Estimates for ideal, clean interfaces

Within surrogate r²SCAN+rVV10, Al(110)/Co2FeAl(111) is found to have a work per unit area to separate the interface into two free surfaces of 4.39 J m-2.